These calculated values have been blurred a little, so none is exact.

The binding energy (positive if they attract) (between neutral defects) obtained with approximate HSE06 for B on C's site next to interstitial H in C (Fd-3m) is 4.80 eV.
Approximate HSE06 puts the binding energy (positive if they attract) (between neutral defects) for C incorporated on the B sublattice next to H at an interstitial site (C_B–H_i) in hexagonal boron nitride at 3.49 eV.
Q: What is the approximate HSE06 binding energy (positive if they attract) (between neutral defects) for La incorporated on the Zr sublattice next to N incorporated on the O sublattice (La_Zr–N_O) in monoclinic zirconium oxide (P2_1/c)? A: 2.40 eV.
Approximate HSE06 predicts the binding energy (positive if they attract) (between neutral defects) for Mn on Ga's site next to interstitial Li in wurtzite GaN (P63mc) to be 2.55 eV.
Going by approximate HSE06, the binding energy (positive if they attract) (between neutral defects) for Ca on Y's site next to interstitial H in cubic Y2O3 (Ia-3) should be 5.0 eV.
The entry for Ge incorporated on the In sublattice next to Hf incorporated on the In sublattice (Ge_In–Hf_In) in c-indium sesquioxide records the approximate HSE06 binding energy (positive if they attract) (between neutral defects) as about -1.0 eV.
The approximate HSE06 prediction for the binding energy (positive if they attract) (between neutral defects) of La on Ca's site next to interstitial H in CaF2 (Fm-3m) is about 3.8 eV.
Note that the approximate HSE06 binding energy (positive if they attract) (between neutral defects) for Mg incorporated on the In sublattice next to a vacant In site (Mg_In–Va_In) in cubic indium(III) phosphide (F-43m) (remark: Mg_In–v_In(0) can rearrange into a lower defect; the host may rearrange around Mg_In–v_In(0); Mg_In–v_In can rearrange into a lower defect; v_In(0) can rearrange into a lower defect; the host may rearrange around v_In(0); v_In can rearrange into a lower defect) is 1.48 eV.
What does approximate HSE06 give for the binding energy (positive if they attract) (between neutral defects) of B incorporated on the Mg sublattice next to Li incorporated on the Mg sublattice (B_Mg–Li_Mg) in MgO (magnesia) (Fm-3m)? about 6.7 eV.
In this work, the binding energy (positive if they attract) (between neutral defects) for S on O's site next to interstitial Cu in monoclinic HfO2 (P21/c) (remark: a level of S_O–Cu_i may be missing) at the approximate HSE06 level is about 0.67 eV.
Based on approximate HSE06, the binding energy (positive if they attract) (between neutral defects) for Li incorporated on the Mg sublattice next to H at an interstitial site (Li_Mg–H_i) in rock salt magnesia is estimated at about 6.64 eV.
